ML-r²SCAN+rVV10 with HSE06 band edges predicts that monolayer MoSSe (S side down) on Sn(100) (remark: this method failed a lab check) has a barrier height Φ_Bn of 0.35 eV.

ML-HSE06 + spin-orbit coupling predicts that the In0.3125Ga0.6875As0.1875Sb0.8125/In0.6875Ga0.3125As0.4375Sb0.5625 heterojunction, strained to GaSb (110) (remark: this method failed a lab check) has a valence band discontinuity ΔE_v (positive if higher in In0.3125Ga0.6875As0.1875Sb0.8125) of 0.10 eV.